{"compound": "tetragonal AgInGeSe4", "space_group": "I-4", "method": "ML-r²SCAN+U and HSE06", "max. thickness-mode k² [%]": 0.83}